Output of a DFT surrogate for materials that may not exist (not calculations):

We ran ML-r2SCAN on Ba2SrO3 in P-3m1 (at 300 K) and found that its lattice thermal conductivity κl in the absence of isotopic disorder is 2.7 W/mK. We ran ML-r2SCAN on LaScSiO5 in P-1 (at 300 K) and found that its lattice thermal conductivity κl in the absence of isotopic disorder is 4 W/mK. We ran ML-r2SCAN on La2SrO4 in P21/c (temperature: 300) and found that its average lattice thermal conductivity κL at 300 K without isotope scattering (Boltzmann transport equation, r2SCAN) is 1.8 W/mK. We ran ML-r2SCAN+U on CuScTi12O26 in C2/m (at 300 K) and found that its lattice thermal conductivity κl in the absence of isotopic disorder is 3.0 W/mK. We ran ML-r2SCAN+U on Mn3RePb2O9 in I4mm (at 300 K) and found that its lattice thermal conductivity κl in the absence of isotopic disorder is 1.6 W/mK. When Hf2NbGe3IrPt2 in R3m (at 300 K) is calculated with ML-r2SCAN, the lattice thermal conductivity κl in the absence of isotopic disorder is 14 W/mK. When RbNbO2(SeO4)·H2O in P21/c is calculated with ML-r2SCAN, the average lattice thermal conductivity κL at 300 K without isotope scattering (Boltzmann transport equation, r2SCAN) is 1.0 W/mK. We ran ML-r2SCAN+rVV10 on SrLa2MnSe5 in I4/mcm (at 300 K) and found that its lattice thermal conductivity κl in the absence of isotopic disorder is 0.8 W/mK. When Sr2SnTe2S2 in P21/m (at 300 K) is calculated with ML-r2SCAN+rVV10, the lattice thermal conductivity κl in the absence of isotopic disorder is 0.8 W/mK. When Th2SbMo2RuSe8 in Fdd2 (temperature: 300) is calculated with ML-r2SCAN+D4, the average lattice thermal conductivity κL at 300 K without isotope scattering (Boltzmann transport equation, r2SCAN) is 1.3 W/mK. We ran ML-r2SCAN+U on Rb2Ca4V4Cr2NiO19 in P-1 (at 300 K) and found that its lattice thermal conductivity κl in the absence of isotopic disorder is 2.9 W/mK. We ran ML-r2SCAN on Mg3Tl2Hg3Cl14 in C2/m and found that its average lattice thermal conductivity κL at 300 K without isotope scattering (Boltzmann transport equation, r2SCAN) is 0.4 W/mK. When ZnZrN2 in I41/amd (at 300 K) is calculated with ML-r2SCAN, the lattice thermal conductivity κl in the absence of isotopic disorder is 5 W/mK. When AgZn3O4 in P42/mmc (at 300 K) is calculated with ML-r2SCAN, the lattice thermal conductivity κl in the absence of isotopic disorder is 12 W/mK. We ran ML-r2SCAN on Be7ZnSn8Sb16 in I-4 (temperature: 300) and found that its average lattice thermal conductivity κL at 300 K without isotope scattering (Boltzmann transport equation, r2SCAN) is 15 W/mK. When Ca2AcNbO6 in R3 (at 300 K) is calculated with ML-r2SCAN, the lattice thermal conductivity κl in the absence of isotopic disorder is 3 W/mK. We ran ML-r2SCAN on Li2Mo2O7 in P-1 (at 300 K) and found that its lattice thermal conductivity κl in the absence of isotopic disorder is 2.8 W/mK. We ran ML-r2SCAN on BaLa2PtO5 in P4/mbm (at 300 K) and found that its lattice thermal conductivity κl in the absence of isotopic disorder is 2.5 W/mK. When Ti2CoRhBi2 in Pm is calculated with ML-r2SCAN, the average lattice thermal conductivity κL at 300 K without isotope scattering (Boltzmann transport equation, r2SCAN) is 10 W/mK. We ran ML-r2SCAN on InZrSbO6 in P2 and found that its average lattice thermal conductivity κL at 300 K without isotope scattering (Boltzmann transport equation, r2SCAN) is 11 W/mK. When FeSnO3F in Amm2 (at 300 K) is calculated with ML-r2SCAN+U, the lattice thermal conductivity κl in the absence of isotopic disorder is 12 W/mK. When Fr4MnCl6 in C2/m (at 300 K) is calculated with ML-r2SCAN+rVV10, the lattice thermal conductivity κl in the absence of isotopic disorder is 0.5 W/mK. We ran ML-r2SCAN on Ca3Y2TiSi2Se12 in R3m (at 300 K) and found that its lattice thermal conductivity κl in the absence of isotopic disorder is 0.8 W/mK. When Sr2Ta2GeO9 in P-31m is calculated with ML-r2SCAN, the average lattice thermal conductivity κL at 300 K without isotope scattering (Boltzmann transport equation, r2SCAN) is 4 W/mK.